Values estimated by a neural network for materials that may not exist

Formula  Symmetry  Case  Theory  Remark  Result
Rb2Mg2BrCl5(0001)  R32  -  ML-r2SCAN+rVV10  -  specific surface energy 0.26 J m-2
elemental antimony  R-3m  single silver impurity atom  ML-r2SCAN+rVV10  -  enthalpy of solution from the pure element 0.87 eV
LaAl13Co3Ag2(010)  P-1  -  ML-RPBE  -  adsorption energy of atomic oxygen at the GGA-RPBE level -1.76 eV
LaScO3/AgSbO3 heterojunction on a (001) NdScO3 substrate  -  -  an ML model of a dielectric-dependent hybrid+SOC  this method failed a lab check  valence band offset E_v(LaScO3) − E_v(AgSbO3) -0.75 eV
GaP–amorphous Al0.8Sm0.2O1.5 interface  -  -  ML-r2SCAN with hybrid band edges  a learned potential made the glass; this method failed a lab check; 4f levels left out  conduction band offset E_c(Al0.8Sm0.2O1.5) − E_c(GaP) 1.74 eV
Li4GeS2  Cmcm  (131) surface  ML-DFT (r2SCAN)  -  specific surface energy 0.45 J m-2
SiAg3GePd3(100)  I4/mmm  -  ML-DFT (r2SCAN)  -  workfunction 4.56 eV
SrCa2I6(20-1)  C2  -  ML-DFT (r2SCAN)  -  VBM depth below vacuum 6.75 eV